Estimates for ideal, clean interfaces

With ML-estimated r²SCAN+rVV10, we obtain for Pt2Si(112) [I4/mmm] on a V(100) [Im-3m] substrate a work of separation of 4.37 J/m².
Calculations on Cu(001) bonded to IrO2(100) with ML-estimated r²SCAN+rVV10 (remark: this method has passed no lab check, and failed one on pairs that react) yield a work of separation of 2.64 J/m².
With ML-estimated r²SCAN+rVV10, we obtain for Pm-3m TmAu(111) on Im-3m Na(110) a work of separation of 1.2 J/m².
With ML-estimated r²SCAN+rVV10, we obtain for Sb2Te(0001) [P-3m1] on a Bi2Te3(0001) [R-3m] substrate (remark: this method failed a lab check: work of separation) a work of separation of 0.37 J/m².
With ML-estimated r²SCAN+rVV10, we obtain for Nb3Au(100) [Pm-3n] on a ZrTe(10-11) [P-6m2] substrate a work of separation of 3.15 J/m².
Calculations on TiN(100) [Fm-3m] on a VTc(111) [Pm-3m] substrate with ML-estimated r²SCAN+rVV10 yield a work of separation of 3 J/m².
With ML-estimated r²SCAN+rVV10, we obtain for ZrN(100) [Fm-3m] on a VRh3(110) [Pm-3m] substrate a work of separation of 3.5 J/m².
With ML-estimated r²SCAN+rVV10, we obtain for Sr(001) bonded to WSi2(101) (remark: this method has passed no lab check, and failed one on pairs that react) a work of separation of 2.16 J/m².
Calculations on InTaO4(110) [P2/c] on a SiS2(010) [Ibam] substrate with ML-estimated r²SCAN+rVV10 yield a work of separation of 0.35 J/m².
Calculations on I4/m Nb5Te4(100) on Pm-3m FeNi3(100) with ML-estimated r²SCAN+rVV10 yield a work of separation of 1.42 J/m².
With ML-estimated r²SCAN+rVV10, we obtain for P63/mmc Zn(0001) on F-43m AlSb(100) (remark: this method failed a lab check: work of separation) a work of separation of 1.04 J/m².
Calculations on Ti3B4(001) [Immm] on a GaSe(0001) [P-6m2] substrate with ML-estimated r²SCAN+rVV10 (remark: this method failed a lab check: work of separation) yield a work of separation of 1.28 J/m².
With ML-estimated r²SCAN+rVV10, we obtain for P6/mmm YbSi2(10-11) on R-3m CuAlO2(11-20) (remark: this method failed a lab check: work of separation) a work of separation of 1.06 J/m².
Calculations on TiB(001) [Pnma] on a GaN(100) [F-43m] substrate with ML-estimated r²SCAN+rVV10 (remark: this method failed a lab check: work of separation) yield a work of separation of 5.16 J/m².
With ML-estimated r²SCAN+rVV10, we obtain for K2UO4(001) [I4/mmm] on a PbS(111) [Fm-3m] substrate a work of separation of 0.28 J/m².
With ML-estimated r²SCAN+rVV10, we obtain for Pm-3m ScRh3(110) on P4/mmm FePt(100) a work of separation of 5.85 J/m².
With ML-estimated r²SCAN+rVV10, we obtain for CoPt(001) [P4/mmm] on a NaMgF3(010) [Pnma] substrate (remark: this method failed a lab check: work of separation) a work of separation of 0.83 J/m².
Calculations on Ni(111) bonded to VSi2(11−21) with ML-estimated r²SCAN+rVV10 (remark: this method has passed no lab check, and failed one on pairs that react) yield a work of separation of 4.78 J/m².
Calculations on SrMg2Bi2(10-11) [P-3m1] on a MgF2(100) [P42/mnm] substrate with ML-estimated r²SCAN+rVV10 yield a work of separation of 0.49 J/m².
Calculations on Al(110) [Fm-3m] on a NaBr(100) [Fm-3m] substrate with ML-estimated r²SCAN+rVV10 (remark: this method failed a lab check: work of separation) yield a work of separation of 0.26 J/m².
Calculations on PtCoO2(01-12) [R-3m] on an AlInAs2(001) [P-4m2] [zincblende (100)] substrate with ML-estimated r²SCAN+rVV10 (remark: this method failed a lab check: work of separation) yield a work of separation of 1.08 J/m².
Calculations on V2B3(111) [Cmcm] on a LaSF(001) [P4/nmm] substrate with ML-estimated r²SCAN+rVV10 (remark: this method failed a lab check: work of separation) yield a work of separation of 1.26 J/m².
Calculations on RuGe(100) [P213] on a Ca3SnO(100) [Pm-3m] substrate with ML-estimated r²SCAN+rVV10 yield a work of separation of 1.54 J/m².
Calculations on Pt(110) [Fm-3m] on a Sb2Se3(100) [Pnma] substrate with ML-estimated r²SCAN+rVV10 (remark: this method failed a lab check: work of separation) yield a work of separation of 2.22 J/m².